Estimates for ideal, clean interfaces

NbIr3(100) [Pm-3m]/ZrMo2(111) [Fd-3m] interface | ML-estimated r2SCAN+rVV10 | work of separation 6.01 J/m²
Fd-3m ScNi2(110) on I4/m Ti5Se4(100) | ML-estimated r2SCAN+rVV10 | work of separation 1.89 J/m²
Ni3C(11-23) [R-3c]/SnSe2(0001) [P-3m1] interface | ML-estimated r2SCAN+rVV10 (remark: this method failed a lab check: work of separation) | work of separation 1.87 J/m²
InGaN2(010) [Pmc21] [wurtzite (10-10)]/BiO2(100) [C2/c] interface | ML-estimated r2SCAN+rVV10 | work of separation 1.18 J/m²